Estimated by a model fitted to DFT

Task: estimate the estimated r²SCAN result for Hf migration by the interstitial mechanism in GaAs in F-43m (zinc-blende, charge +4).
Answer: migration barrier 2.02 eV

Q: What does ML-HSE give for Ru_i migration in zinc-blende boron monoarsenide (charge state +2)?
A: The migration barrier is 2.23 eV.

Task: estimate the estimated HSE result for Ta_i migration in fluorite-type calcium difluoride (charge state +5).
Answer: migration barrier 3.3 eV

Q: What does estimated r²SCAN give for Ga_i migration in diamond-cubic elemental silicon (charge state 0)?
A: The migration barrier is 1.12 eV.

Q: What does ML-predicted r²SCAN give for migration of the H_Si–V_Si pair in 3C-carborundum (charge state 0)?
A: The migration barrier is 4.71 eV.

Q: What does ML-r²SCAN give for Au_i migration in bixbyite yttrium sesquioxide (charge state +3)?
A: The migration barrier is 1.6 eV.

Task: estimate the ML-r²SCAN result for Al migration by the vacancy mechanism in InP in F-43m (zinc-blende, on In's site, paired with a vacancy of In, charge -3).
Answer: migration barrier 2.19 eV

Task: estimate the estimated HSE result for I_i migration in anatase titanium(IV) oxide (charge state +3).
Answer: migration barrier 1.34 eV

Q: What does estimated r²SCAN give for migration of the Ca_Zr–V_Zr pair in monoclinic zirconium(IV) oxide (charge state -6)?
A: The migration barrier is 2.32 eV.

Task: estimate the ML-estimated r²SCAN result for Ga_i migration in orthorhombic disilicon dinitride oxide (charge state 0).
Answer: migration barrier 0.7 eV

Q: What does ML-r²SCAN give for Ag_i migration in bulk 2H-moly disulfide (charge state +2)?
A: The migration barrier is 0.74 eV.

Task: estimate the ML-predicted r²SCAN result for Ta migration by the interstitial mechanism in WS2 in P63/mmc (bulk 2H, charge +1).
Answer: migration barrier 1.54 eV

Task: estimate the ML-HSE result for migration of the S_O–V_O pair in rhombohedral lithium metatantalate (charge state 0).
Answer: migration barrier 3.5 eV

Q: What does ML-HSE give for B_i migration in zinc-blende aluminium arsenide (charge state +3)?
A: The migration barrier is 0.97 eV.

Task: estimate the ML-HSE result for Ge_i migration in rutile tin(IV) oxide (charge state +4).
Answer: migration barrier 0.54 eV

Task: estimate the estimated r²SCAN result for Ag_i migration in diamond-cubic germanium (charge state +2).
Answer: migration barrier 0.39 eV

Q: What does ML-r²SCAN give for Se_i migration in garnet Y3Al5O12 (charge state 0)?
A: The migration barrier is 0.58 eV.

Task: estimate the estimated HSE result for Co migration by the interstitial mechanism in HfSiO4 in I41/amd (zircon-type, charge +3).
Answer: migration barrier 1.1 eV

Task: estimate the ML-HSE result for migration of the Nb_La–V_La pair in hexagonal lanthanum sesquioxide (charge state -1).
Answer: migration barrier 1.99 eV

Task: estimate the ML-r²SCAN result for Mo_i migration in bixbyite diindium trioxide (charge state +2).
Answer: migration barrier 1.62 eV

Q: What does estimated r²SCAN give for Co_i migration in zinc-blende ZnSe (charge state +2)?
A: The migration barrier is 0.42 eV.

Task: estimate the estimated r²SCAN result for Cr_i migration in orthorhombic yttrium(III) fluoride (charge state +1).
Answer: migration barrier 1.32 eV

Task: estimate the surrogate HSE result for Zr_i migration in diamond-cubic carbon (charge state +2).
Answer: migration barrier 2.65 eV

Task: estimate the ML-r²SCAN result for Hf migration by the interstitial mechanism in ZrSiO4 in I41/amd (zircon-type, charge +4).
Answer: migration barrier 1.18 eV